At the ML-DFT-r2SCAN level, AlIn2IrO6 in Imm2, No. 44 shows a bulk modulus of 200 GPa.

According to ML-r2SCAN+rVV10, Li2PdTe in F-43m, No. 216 has a bulk modulus of 62 GPa.

According to ML-DFT-r2SCAN, NaScSiO4 in R3, No. 146 has a bulk modulus of 73 GPa.

At the ML-DFT-r2SCAN level, Hf9Ti9Te5C12 in Pnma shows a bulk modulus of 153 GPa.

At the ML-DFT-r2SCAN level, ordered Na0.25Li0.75BO2 in P2_1/m, No. 11 shows a bulk modulus of 69 GPa.

At the ML-DFT-r2SCAN level, Zr7Co in R-3m, No. 166 shows a bulk modulus of 94 GPa.

At the ML-DFT-r2SCAN level, Ba2Na6Np3Fe4N13 in Pm, No. 6 shows a bulk modulus of 80 GPa.

According to ML-r2SCAN+rVV10, ordered TlSn0.5Ge0.5Cl3 in Cm, No. 8 has a bulk modulus of 15.8 GPa.

At the ML-DFT-r2SCAN level, Ca3Bi2(PO4)4 in P2_1/c, No. 14 shows a bulk modulus of 69 GPa.

According to ML-DFT-r2SCAN, Sr6Zr3In5Ir2 in Fm-3m, No. 225 has a bulk modulus of 47.0 GPa.

According to ML-DFT-r2SCAN, Sc3Mg2Zr3 in Immm, No. 71 has a bulk modulus of 63 GPa.

According to ML-DFT-r2SCAN, Li3MnN in P4/nmm has a bulk modulus of 44.5 GPa.